ML-r²SCAN gives amorphous Ta56Si29Y15 oxide (remark: a learned potential made the glass) a formation energy per atom of -3.05 eV/atom.

ML-r²SCAN+D3 predicts that glassy Ga8Ge13Te64Se15 (remark: a learned potential made the glass) has a formation energy per atom of -0.04 eV/atom.